Al19.2Nb9.8Ti5.9O65.1 glass was studied in ML-r2SCAN (remark: a learned potential made the glass), where its static dielectric constant equals 15.3.
Within ML-r2SCAN, arsenic-tellurium-selenium glass (26 at.% As, 72 at.% Te and 2 at.% Se) (remark: a learned potential made the glass) is found to have a static dielectric constant of 30.2.
B19.8Si13.9Zr2.9O63.4 glass was studied in ML-r2SCAN (remark: a learned potential made the glass), where its static dielectric constant equals 4.31.
Within ML-r2SCAN, Si31.1B1.7Al1O66.2 glass (remark: a learned potential made the glass) is found to have a static dielectric constant of 3.77.
yttrium-silicon-tellurium-sulfur glass (32 at.% Y, 23 at.% Si, 10 at.% Te and 35 at.% S) was studied in ML-r2SCAN (remark: a learned potential made the glass), where its static dielectric constant equals 17.0.
Within ML-r2SCAN, Hf31.7La7O36.2N25.1 glass (remark: a learned potential made the glass) is found to have a static dielectric constant of 24.3.
Within ML-r2SCAN, amorphous In91Ga5P4 oxide (remark: a learned potential made the glass) is found to have a static dielectric constant of 15.6.
amorphous Ga26Sb5Te69 was studied in ML-r2SCAN (remark: a learned potential made the glass), where its static dielectric constant equals 23.6.
Within ML-r2SCAN, In34.8Hf2.7Si1.6O60.9 glass (remark: a learned potential made the glass) is found to have a static dielectric constant of 16.2.
iron-arsenic-hydrogen glass (8 at.% Fe, 50 at.% As and 42 at.% H, 2.044 g/cm3) was studied in ML-r2SCAN (remark: a learned potential made the glass), where its static dielectric constant equals 12.7.
Within ML-r2SCAN, Sn21.4Al10.4Ga3.9O64.3 glass (remark: a learned potential made the glass) is found to have a static dielectric constant of 12.9.
Within ML-r2SCAN, amorphous Mg50Al28Ti22 oxide (remark: a learned potential made the glass) is found to have a static dielectric constant of 12.7.
amorphous Si78As11Al11 oxide was studied in ML-r2SCAN (remark: a learned potential made the glass), where its static dielectric constant equals 4.21.
tin-selenium glass (19 at.% Sn and 81 at.% Se) was studied in ML-r2SCAN (remark: a learned potential made the glass), where its static dielectric constant equals 11.0.
Within ML-r2SCAN, Zn24.1In14.4Ge5.3O56.2 glass (remark: a learned potential made the glass) is found to have a static dielectric constant of 13.6.
In13.2W8.5Ga6.8Sn5.4O66.2 glass was studied in ML-r2SCAN (remark: a learned potential made the glass), where its static dielectric constant equals 14.0.
Within ML-r2SCAN, germanium-arsenic-sulfur glass (20 at.% Ge, 27 at.% As and 53 at.% S) (remark: a learned potential made the glass) is found to have a static dielectric constant of 8.5.
Within ML-r2SCAN, Hf16.7Nb12.9Y1.9O68.5 glass (remark: a learned potential made the glass) is found to have a static dielectric constant of 20.3.
Within ML-r2SCAN, Mg15.8Si15.8Ge6.9O61.4 glass (remark: a learned potential made the glass) is found to have a static dielectric constant of 7.10.
Within ML-r2SCAN, Hf18.8Al12Y5.6Si3.6O37.8N22.2 glass (remark: a learned potential made the glass) is found to have a static dielectric constant of 17.1.
Within ML-r2SCAN, Hf18.9Si7.7Al7Sr1.4O65 glass (remark: a learned potential made the glass) is found to have a static dielectric constant of 12.5.
amorphous Si36Ta35Zr29 oxide was studied in ML-r2SCAN (remark: a learned potential made the glass), where its static dielectric constant equals 11.8.
amorphous Fe70Al20La10 oxide was studied in ML-r2SCAN (remark: a learned potential made the glass), where its static dielectric constant equals 15.0.
Ti27.7Hf5.7O66.7 glass was studied in ML-r2SCAN (remark: a learned potential made the glass), where its static dielectric constant equals 29.1.